1. SrCdHf₂O₆ (P3̄, No. 147): ML-DFT-r2SCAN electronic dielectric permittivity εel (r2SCAN meta-GGA) 3.89